Bi (C2/m), dilute Sc solute by ML-r2SCAN+rVV10 => enthalpy of solution from the pure element -0.58 eV
MgPd on an a-Al2O3 substrate by ML-DFT (r2SCAN) (remark: a learned potential made the glass; this method failed a lab check) => metal gate effective work function 3.70 eV
I4/m XeIF7(001)/Fm-3m KBr(100) interface by ML-r2SCAN+rVV10 (remark: this method failed a lab check) => work of separation 0.12 J m⁻²
Ba4Nb2WO12 (R3m), Dy on Ba's site, in the growth that favours it most by ML-r2SCAN with HSE06 band edges (remark: further charges may be stable) => formation energy with the Fermi level at midgap -0.21 eV
InAs(110) contacted by CrB by ML-DFT (r2SCAN) => energy per unit interface area 2.07 J m⁻²
Ta14Ti5Nb4Si9Os3 (P4/mmm, #123) by ML-DFT (r2SCAN) => shear elastic modulus 105 GPa
Si(111) contacted by FeCo2Ga, with interfacial Ge by ML-r2SCAN with HSE06 band edges (remark: this method failed a lab check) => electron barrier height 0.49 eV
LaTa9Ti4VIr7 (P4/mmm, #123) by ML-DFT (r2SCAN) => intraband plasma frequency 3.44 eV